Estimates for ideal, clean interfaces

crystal, method, work of separation [J m⁻²]
I-4 ZnAl2Se4(001) on Pnnm FeP2(101), ML-r²SCAN+rVV10, 1.18